orthorhombic ordered Sr₁.₇₅Ca₀.₂₅Y₂O₅ [Pnma], Sr vacancy hopping, ion charge: 2, path: the easiest by ML-r2SCAN on a learned potential's paths => barrier height for migration 1.37 eV
rhombohedral Nb₃Se₄ [R-3], Se vacancy hopping, path: the easiest by ML-r2SCAN on a learned potential's paths => barrier height for migration 1.88 eV
monoclinic CrOSe₂Y [C2/m], diffusion of interstitial Y, ion charge: 2, path: the easiest by ML-HSE06 on a learned potential's paths => barrier height for migration 1.93 eV
rhombohedral Hf₃MgN₄ [R-3m], N vacancy hopping, path: the easiest by ML-r2SCAN on a learned potential's paths => barrier height for migration 3.07 eV
rhombohedral HfO₈Si₂Sr₂ [R-3m], Hf vacancy hopping, ion charge: 2, path: the easiest by ML-HSE06 on a learned potential's paths => barrier height for migration 2.78 eV
BaTiSe3 [P4mm], Se migration by the vacancy mechanism, charge: -2, path: the easiest by ML-r2SCAN on a learned potential's paths => barrier height for migration 0.55 eV
Mg2Sn [Fm-3m], Sn migration by the interstitial mechanism, path: the easiest by ML-HSE06 on a learned potential's paths => barrier height for migration 1.11 eV
monoclinic Ca₂Cu₃La₂O₈ [Cc], Ca vacancy hopping, path: the easiest by ML-r2SCAN on a learned potential's paths => barrier height for migration 1.49 eV